Estimates from a network trained on simulations (not simulated directly).

[ML-DFT (r2SCAN)] hexagonal Mg6La2Ge3 [P-62m]: D(E_F) = 0.138 per eV per atom
[ML-DFT (r2SCAN)] tetragonal ZnIr6Mn [P4/mmm]: interband contribution to ε_2 at 2 eV = 35.8
[ML-r2SCAN+rVV10] GaSn2Te3As2 [I4/mmm]: volume = 26.6 A^3/atom
[ML-DFT (r2SCAN)] rhombohedral Cd2BiVO6 [R3]: conduction-band effective mass parallel to the ab plane = 3.2 m₀